Output of a DFT surrogate for known or invented materials (not calculations).

| crystal | theory | remark | W_sep [J m-2] |
|---|---|---|---|
| film of KF(100) (Fm-3m) on CaZn2As2(0001) (P-3m1), coincidence cell 2 | ML-r2SCAN+rVV10 | this method failed a lab check | 0.41 |
| Fm-3m Al(111) on C2/c Y2MoO6(010) | ML-r2SCAN+rVV10 | this method failed a lab check | 1.46 |
| film of WB2(0001) (P63/mmc) on InSe(0001) (P-6m2) | ML-r2SCAN+rVV10 | this method failed a lab check | 1.85 |
| film of CoSi2(111) (Fm-3m) on Ga2O3(100) (C2/m) | ML-r2SCAN+rVV10 | this method failed a lab check | 0.89 |
| film of PtSi(100) (Pnma) on ZrGeO4(112) (I41/a) | ML-r2SCAN+rVV10 | this method failed a lab check | 2.12 |
| film of ScRh3(100) (Pm-3m) on CuAlTe2(110) (I-42d) | ML-r2SCAN+rVV10 | this method failed a lab check | 2.62 |
| film of Na(110) (Im-3m) on TiO2(100) (P42/mnm) | ML-r2SCAN+rVV10 | this method failed a lab check | 1.12 |
| film of SrS(100) (Fm-3m) on Tb(0001) (P63/mmc), coincidence cell 3 | ML-r2SCAN+rVV10 | this method failed a lab check | 1.13 |
| film of B6O(01-12) (R-3m) on C(100) (Fd-3m) | ML-r2SCAN+rVV10 | this method failed a lab check | 4.80 |
| film of Mg2NF(101) (I41/amd) on Ba3MgNb2O9(11-20) (P-3m1), coincidence cell 3 | ML-r2SCAN+rVV10 | this method failed a lab check | 1.02 |
| film of Ag(100) (Fm-3m) on Ga2AsP(001) (P-4m2) [zincblende (100)] | ML-r2SCAN+rVV10 | this method failed a lab check | 1.30 |
| P63/mmc Zn(0001) on 6H SiC(0001)A, fit 2 | ML-r2SCAN+rVV10 | this method failed a lab check | 2.86 |